Q: What does ML-r2SCAN give for ordered Cd0.75Zn0.25Te0.0625Se0.9375 (R3m, No. 160)?
A: The F_vib(298 K) is -50 meV atom⁻¹.

Q: What does ML-r2SCAN give for BaLa2I8 (C2/m, No. 12)?
A: The F_vib(298 K) is -85 meV atom⁻¹.

Q: What does ML-r2SCAN give for LuSF (R-3m, No. 166)?
A: The F_vib(298 K) is -4 meV atom⁻¹.

Task: estimate the ML-r2SCAN result for AlP3O9 (P21/c, No. 14).
Answer: F_vib(298 K) 88 meV atom⁻¹

Task: estimate the ML-r2SCAN result for NdAuIn (P63mc).
Answer: F_vib(298 K) -67 meV atom⁻¹

Q: What does ML-r2SCAN give for Mg2B24N (P-4n2, No. 118)?
A: The F_vib(298 K) is 121 meV atom⁻¹.

Q: What does ML-r2SCAN+U+rVV10 give for NH4CoBr3 (P21, No. 4)?
A: The F_vib(298 K) is 114 meV atom⁻¹.

Task: estimate the ML-r2SCAN+U result for LiFe3H6SeSO14 (R3, No. 146).
Answer: F_vib(298 K) 111 meV atom⁻¹

Q: What does ML-r2SCAN+rVV10 give for Nb3H4LiN7O (P-1)?
A: The F_vib(298 K) is 125 meV atom⁻¹.

Task: estimate the ML-r2SCAN result for PdSi (R32, No. 155).
Answer: F_vib(298 K) -7 meV atom⁻¹

Q: What does ML-r2SCAN+rVV10 give for C6H8KN5O2 (C2/c, No. 15)?
A: The F_vib(298 K) is 175 meV atom⁻¹.

Q: What does ML-r2SCAN give for RbH2PO4 (P21, No. 4)?
A: The F_vib(298 K) is 104 meV atom⁻¹.

Task: estimate the ML-r2SCAN+U result for ZnSr2O4 (I41/a, No. 88).
Answer: F_vib(298 K) 12 meV atom⁻¹

Q: What does ML-r2SCAN give for Hg2Pd3O8 (R-3m, No. 166)?
A: The F_vib(298 K) is 37 meV atom⁻¹.

Q: What does ML-r2SCAN+U give for Mg2Mo3O8 (C2/c, No. 15)?
A: The F_vib(298 K) is 53 meV atom⁻¹.

Task: estimate the ML-r2SCAN+rVV10 result for Tl8H2Br7O9F (P-1, No. 2).
Answer: F_vib(298 K) -1 meV atom⁻¹